- NaZn4Sb3O12 in R3: ML-r2SCAN shifted to the HSE06 gap optical birefringence (λ → ∞) 0.0127
- Li2Ni3NdO8 in R-3: ML-r2SCAN+U shifted to the HSE06 gap optical birefringence (λ → ∞) 0.193
- Sr2PbUS6 in R3: ML-r2SCAN+rVV10 shifted to the HSE06 gap optical birefringence (λ → ∞) 0.031
- MgAg2GeF8 in P4mm: ML-r2SCAN shifted to the HSE06 gap optical birefringence (λ → ∞) 0.0126
- Zn2TlIO6 in R3: ML-r2SCAN shifted to the HSE06 gap optical birefringence (λ → ∞) 0.0224
- RhF4 in Fdd2: ML-r2SCAN shifted to the HSE06 gap optical birefringence (λ → ∞) 0.199
- Ba9Co7O21 in R-3c: ML-r2SCAN+U shifted to the HSE06 gap optical birefringence (λ → ∞) 0.154
- CuSb2O6Se in C2/c: ML-r2SCAN+U shifted to the HSE06 gap optical birefringence (λ → ∞) 0.261
- CsBe2TiF8 in P-1: ML-r2SCAN+U shifted to the HSE06 gap optical birefringence (λ → ∞) 0.0150
- In2TeSeCl2 in P3m1: ML-r2SCAN shifted to the HSE06 gap + spin-orbit coupling optical birefringence (λ → ∞) 0.189
- CsCeGd2Cl6 in R3: ML-r2SCAN+U shifted to the HSE06 gap optical birefringence (λ → ∞) 0.088
- Cs4K5Rb6Zn10F35 in Pbcm: ML-r2SCAN shifted to the HSE06 gap optical birefringence (λ → ∞) 0.0018
- Rb3Ba3Pu4UTiS12 in P2_1: ML-r2SCAN shifted to the HSE06 gap optical birefringence (λ → ∞) 0.54
- Tl2SnP2S6 in P-3: ML-r2SCAN+rVV10 shifted to the HSE06 gap optical birefringence (λ → ∞) 0.163
- K3Al2F9 in P6_3/mmc: ML-r2SCAN shifted to the HSE06 gap optical birefringence (λ → ∞) 0.0036
- Mn2CoSnO6 in R3: ML-r2SCAN+U shifted to the HSE06 gap optical birefringence (λ → ∞) 0.093
- CsCr5Se8 in C2/m: ML-r2SCAN shifted to the HSE06 gap optical birefringence (λ → ∞) 0.234
- La2CoAlO6 in R-3: ML-r2SCAN+U shifted to the HSE06 gap optical birefringence (λ → ∞) 0.0182
- Sr2LaCoO5 in P21/m: ML-r2SCAN+U shifted to the HSE06 gap optical birefringence (λ → ∞) 0.084
- Li2Fe(SO4)F3 in P2_1/m: ML-r2SCAN+U shifted to the HSE06 gap optical birefringence (λ → ∞) 0.078
- KRbAs4H2O12 in P-1: ML-r2SCAN shifted to the HSE06 gap optical birefringence (λ → ∞) 0.040
- PdS6Br2 in P2_1: ML-r2SCAN shifted to the HSE06 gap + spin-orbit coupling optical birefringence (λ → ∞) 0.49
- C14H8O2N2Br2 in P-1: ML-r2SCAN+rVV10 shifted to the HSE06 gap optical birefringence (λ → ∞) 0.69
- Cd2ZrSi4O12 in P2_1/m: ML-r2SCAN shifted to the HSE06 gap optical birefringence (λ → ∞) 0.028
- KLi2TaBr6 in C2: ML-r2SCAN+rVV10 shifted to the HSE06 gap optical birefringence (λ → ∞) 0.075
- Cs4MnBr7 in C2/m: ML-r2SCAN+U+rVV10 shifted to the HSE06 gap optical birefringence (λ → ∞) 0.29
- Mg2Y2Zn8Se13 in Cm: ML-r2SCAN shifted to the HSE06 gap optical birefringence (λ → ∞) 0.0250
- Rb2CeCuCl8 in P-1: ML-r2SCAN+rVV10 shifted to the HSE06 gap optical birefringence (λ → ∞) 0.146
- Na5NpTe5 in C2/m: ML-r2SCAN shifted to the HSE06 gap optical birefringence (λ → ∞) 0.34
- BiSI2 in C2: ML-r2SCAN+rVV10 shifted to the HSE06 gap optical birefringence (λ → ∞) 0.30
- Ca3MnHf2O9 in P-3m1: ML-r2SCAN+U shifted to the HSE06 gap optical birefringence (λ → ∞) 0.0065
- C12H18Cu4I4N4 in P-1: ML-r2SCAN+rVV10 shifted to the HSE06 gap optical birefringence (λ → ∞) 0.115